# Output of a DFT surrogate for real and hypothetical materials (not simulated directly)

ML-r²SCAN predicts that the interface between Sr and diamond(110) has an areal energy density of the interface of 3.78 J m-2. ML-r²SCAN predicts that amorphous SiO2/HfO2 with an oxide layer of 75% Na and 25% Sr (remark: a learned potential made the glass; this method failed a lab check; the HfO2 is largely crystalline) has a change in threshold voltage of -1.528 V. ML-r²SCAN with HSE06's shift predicts that amorphous Sb41Hf35B19La5 oxide (remark: a learned potential made the glass; this method failed a lab check) has a predicted Tauc optical gap of 4.09 eV. ML-r²SCAN+rVV10 with HSE06 band edges gives RbIO₃(112̄0) on top of tetragonal BaTiO₃(100) a valence-band edge of RbIO₃ above that of BaTiO₃ of -0.20 eV. ML-r²SCAN+rVV10 predicts that Zn(H₂TeO₄)₂(HTeO₄)₂ in P2₁/c has an effective mass of holes of 5.9 mₑ. ML-r²SCAN predicts that an isolated Mn solute atom in W in Im3̄m has an E_sol relative to the pure solute element of 0.63 eV. ML-r²SCAN+U gives CaMo2PaO8 in P21/c an effective mass of holes of 3.5 mₑ. an ML model of a learned potential gives amorphous SiSrOxNy (Si:Sr = 78:22, O:N = 86:14) a mass per unit volume of 2.90 g/cm³.